# Predictions of a model fitted to DFT for known or invented materials (not calculations)

Task: estimate the ML-r²SCAN result for monoclinic Ce2OSe3 [C2/m, monoclinic] (300 K).
Answer: monoisotopic lattice thermal conductivity 2.75 W/(m·K)

Task: estimate the ML-r²SCAN result for orthorhombic InCa2BS5 [Cmc21, orthorhombic] (remark: without LO-TO splitting).
Answer: highest optical phonon frequency at Γ 841 1/cm

Task: estimate the ML-HSE result for DyHoErYO6 [Ibca].
Answer: ε∞ 3.57

Q: What does ML-r2SCAN+rVV10 with HSE06 band edges give for Mn on Ti's site in Ca2TiSe4 [P21/m] (remark: further charges may be stable)?
A: The (0/-1) CTL above the VBM is 1.20 eV.